monoclinic CaSiO$_3$ in P2$_1$/c, Li-for-Ca substitution
functional: ML-r²SCAN with HSE06 band edges
remark: further charges may be stable
(0/-) acceptor level above the valence band: 1.88 eV

monoclinic TiBa$_2$O$_4$ in P2$_1$/c, N-for-O substitution
functional: ML-r²SCAN with HSE06 band edges
remark: further charges may be stable
(0/-) acceptor level above the valence band: 2.54 eV

HfGe2O6 in C2/c, Nb on Hf's site
functional: ML-DD-RSH-CAM
remark: further charges may be stable
(0/-) acceptor level above the valence band: 6.48 eV

DyPdCl in F-43m, C on Cl's site
functional: ML-HSE06
remark: further charges may be stable; 4f levels left out
(0/-) acceptor level above the valence band: 0.29 eV

cubic Mg$_4$P$_6$ON$_{12}$ in I$\bar{4}$3m, Si-for-N substitution
functional: ML-r²SCAN with HSE06 band edges
remark: further charges may be stable
(0/-) acceptor level above the valence band: 3.72 eV

orthorhombic AlZnLiTeO$_6$ in Pna2$_1$, missing Te atom
functional: ML-HSE06
remark: further charges may be stable
(0/-) acceptor level above the valence band: 2.11 eV

triclinic AuPSe$_4$ in P$\bar{1}$, Ni-for-Au substitution
functional: ML-r²SCAN+rVV10 with HSE06 band edges
remark: further charges may be stable
(0/-) acceptor level above the valence band: 0.90 eV

orthorhombic Mg$_2$GeO$_4$ in Pnma, Ru-for-Mg substitution
functional: ML-DD-RSH-CAM
remark: further charges may be stable
(0/-) acceptor level above the valence band: 7.33 eV